# Estimates from a network trained on simulations for known or invented materials

| crystal | space group | method | result |
|---|---|---|---|
| C12H9F6N4P | P21 | ML-r2SCAN+rVV10 shifted to the HSE06 gap | optical birefringence at 589 nm 0.30 |
| BiO6SbSi | No. 149 | ML-r²SCAN | cohesive energy per atom 4.95 eV/atom |
| Mn3N6Np2Th | No. 12 | ML-r²SCAN | spin polarization at the Fermi level 81 % |
| Ni4Zn8Zr | No. 139 | ML-r²SCAN | unscreened Drude plasma energy 4.19 eV |